Surrogate-model predictions

1. P63/mmc Mg(10-11) on Pm-3m SrTiO3(110): estimated r²SCAN+rVV10 (remark: this method failed a lab check: work of separation) W$_{sep}$ 1.18 J/m2
2. film of Mo (110) on Si$_{2}$N$_{2}$O (010) (sinoite type): estimated r²SCAN+rVV10 (remark: this method failed its lab check) W$_{sep}$ 2.68 J/m2
3. monoclinic NbAs2(20-1) on top of cubic Tl2PtCl6(100): estimated r²SCAN+rVV10 (remark: this method failed a lab check: work of separation) W$_{sep}$ 0.45 J/m2
4. PbBr$_{2}$ (001) grown on K$_{2}$PdCl$_{4}$ (100): estimated r²SCAN+rVV10 W$_{sep}$ 0.22 J/m2
5. cubic ZrO$_{2}$ (111) grown on ZnGeAs$_{2}$ (110): estimated r²SCAN+rVV10 W$_{sep}$ 0.56 J/m2
6. PtSn (10$\bar{1}$0) grown on Co$_{2}$FeAl (100): estimated r²SCAN+rVV10 W$_{sep}$ 2.9 J/m2
7. film of CuAu (101) on La$_{2}$SiO$_{5}$ (100) (X1 oxyorthosilicate type): estimated r²SCAN+rVV10 (remark: this method failed a lab check: a work of adhesion's change between two substrates) W$_{sep}$ 0.92 J/m2
8. TaMoN (001) grown on TlF$_{3}$ (010): estimated r²SCAN+rVV10 (remark: this method failed a lab check: work of separation) W$_{sep}$ 4.11 J/m2
9. Ir$_{4}$Si$_{5}$ (100) grown on LaZn$_{5}$ (10$\bar{1}$0): estimated r²SCAN+rVV10 W$_{sep}$ 2.47 J/m2
10. CoB (001) grown on WP$_{2}$ (021): estimated r²SCAN+rVV10 W$_{sep}$ 2.82 J/m2
11. Re(0001) on KBr(110) (rock salt structure): estimated r²SCAN+rVV10 (remark: this method failed a lab check: a work of adhesion's change between two substrates) W$_{sep}$ 0.48 J/m2
12. Cu$_{2}$GeTe$_{3}$ (010) grown on PdCoO$_{2}$ (0001): estimated r²SCAN+rVV10 W$_{sep}$ 2.51 J/m2
13. PtSn$_{2}$ (111) grown on hexagonal Co (0001): estimated r²SCAN+rVV10 W$_{sep}$ 2.06 J/m2
14. Fm-3m CoO(100) on I-4 Cu2ZnGeTe4(001): estimated r²SCAN+rVV10 W$_{sep}$ 0.96 J/m2
15. YPtSb (110) grown on Na$_{2}$HgO$_{2}$ (001): estimated r²SCAN+rVV10 W$_{sep}$ 0.91 J/m2
16. TiH$_{2}$ (112) grown on CaZrO$_{3}$ (010): estimated r²SCAN+rVV10 (remark: this method failed a lab check: work of separation) W$_{sep}$ 1.31 J/m2